Sc [P63/mmc], dilute S solute by ML-DFT-r2SCAN → enthalpy of solution from the pure element -2.28 eV
Ti [P6_3/mmc, No. 194], dilute In solute by ML-DFT-r2SCAN → enthalpy of solution from the pure element -0.63 eV
Ru [P6_3/mmc, No. 194], dilute Pd solute by ML-DFT-r2SCAN → enthalpy of solution from the pure element 0.72 eV
Ni, dilute Cu solute by ML-DFT-r2SCAN → enthalpy of solution from the pure element 0.18 eV
Hf [P6_3/mmc, No. 194], dilute Zn solute by ML-DFT-r2SCAN → enthalpy of solution from the pure element 0.03 eV
W, dilute Sn solute by ML-DFT-r2SCAN → enthalpy of solution from the pure element 1.84 eV
Zn [Fm-3m], dilute Sc solute by ML-DFT-r2SCAN → enthalpy of solution from the pure element -1.04 eV
Al [Fm-3m], dilute Y solute by ML-DFT-r2SCAN → enthalpy of solution from the pure element -0.67 eV